# Surrogate-model predictions for materials that may not exist (not simulated directly)

At the ML-r2SCAN+rVV10 level, the N-terminated antiperovskite-type Ti3AlN(001)/CoAl(110) interface (remark: this method failed a lab check) shows a work of separation W_sep of 3.15 J/m^2.